ML-r2SCAN meta-GGA predicts that a dilute Zr solute in silver has an enthalpy of dissolution of the solute from its elemental form of 0.39 eV.
ML-r2SCAN+rVV10 gives a dilute S solute in rhombohedral antimony in R-3m an enthalpy of dissolution of the solute from its elemental form of 0.23 eV.
ML-r2SCAN meta-GGA gives a dilute Ti solute in hexagonal nickel in P6₃/mmc an enthalpy of dissolution of the solute from its elemental form of -1.48 eV.
ML-r2SCAN meta-GGA gives a dilute Al solute in α-tantalum an enthalpy of dissolution of the solute from its elemental form of -0.41 eV.